The numbers that follow are not calculations or measurements: all are machine-learned estimates of what the specified method would give. Some random noise has been added.

For the centre in 1L WSe2 resulting from the capture of a single carbon adatom by the V_W defect, ML-predicted HSE06 gives the defect binding energy (pair and separate parts all uncharged, positive means bound) as 1.97 eV.
Note that the ML-predicted r²SCAN+rVV10 work of separation for an overlayer of Ru(0001) on Hf-terminated HfB2(0001) with 5.0e14 oxygen atoms per square centimetre at the buried interface (remark: this method has passed no lab check, and failed one on pairs that react) is 2.63 J/m2.
ML-predicted r2SCAN interfacial work of separation for Ta(110)/AlN(11-20) with 3.1 atoms/nm² of aluminum between film and substrate (remark: not checked against measurements): 2.2 J/m2.
What does ML-predicted HSE06 give for the E_b for neutral defects (positive means attraction) of a Ru–Sn defect pair (Ru_{i}–Sn_{Ge}) in Ge (germanium)? about 0.3 eV.
The ML-predicted r²SCAN+rVV10 number for the relaxed work of separation (impurity left on the energetically preferred surface) of the Ni(111)-on-LaOBr(001) interface carrying 1.0e15 sulfur atoms per square centimetre (remark: this method failed a lab check: a work of adhesion's change between two substrates) is about 0.5 J/m2.
According to ML-predicted HSE06, the association energy for neutral pair from neutral constituents (energy released on pairing) for a Sn–B defect pair ($\mathrm{Sn_{Ge}}$–$\mathrm{B_{i}}$) in zinc-blende Si$_{0.5}$Ge$_{0.5}$ (ordered arrangement of the alloy atoms) equals 0.2 eV.
